Surrogate-model predictions

formula; method; remark; result
Im-3m Ra(110)/P-4m2 InGaSb2(112) [zincblende (110)] interface; ML-predicted r2SCAN+rVV10; this method failed a lab check: work of separation; separation work 1.22 J/m^2
P63/mmc Ta3AlC2(0001)/P-43m Cu3TaS4(110) interface; ML-predicted r2SCAN+rVV10; this method failed a lab check: work of separation; separation work 2 J/m^2
P6/mmm ScB2(10-11)/Fm-3m VN(100) interface; ML-predicted r2SCAN+rVV10; -; separation work 2.59 J/m^2
P6/mmm NbB2(11-20)/Fm-3m BaO(100) interface; ML-predicted r2SCAN+rVV10; this method failed a lab check: work of separation; separation work 1.39 J/m^2
Pm-3m ZrRh3(100)/Pbam Ru5Si3(010) interface; ML-predicted r2SCAN+rVV10; -; separation work 4.5 J/m^2
P63/mmc Ti2AlN(10-10)/P6/mmm NbB2(10-11) interface; ML-predicted r2SCAN+rVV10; -; separation work 1.91 J/m^2
Pm-3m SrTl(100) on Im-3m Ir3Ge7(100); ML-predicted r2SCAN+rVV10; -; separation work 2.17 J/m^2
Pm-3m ScPd3(100) on P-3m1 AgScSe2(10-12); ML-predicted r2SCAN+rVV10; this method failed a lab check: work of separation; separation work 1.76 J/m^2
P42/mnm MoO2(001) on Fm-3m Ac(111); ML-predicted r2SCAN+rVV10; -; separation work 2.86 J/m^2
film of Ni(111) on Ta2C(01−12); ML-predicted r2SCAN+rVV10; this method has passed no lab check, and failed one on pairs that react; ideal work of separation (W_sep) 4.18 J/m^2
P63/mmc Mg(0001)/Pnnm FeP2(001) interface; ML-predicted r2SCAN+rVV10; this method failed a lab check: work of separation; separation work 2.15 J/m^2
P-3m1 La2O2S(0001)/P212121 BaSiO3(001) interface; ML-predicted r2SCAN+rVV10; -; separation work 0.78 J/m^2